# Surrogate-model predictions

| formula | space group | method | CBM effective mass [mₑ] |
|---|---|---|---|
| K3Ca2PaTe6 (potassium calcium protactinium telluride) | #12 | ML-r2SCAN+rVV10 | 21 |
| Cs9Li6Fe2Si3As17 | #47 | ML-r2SCAN | 3 |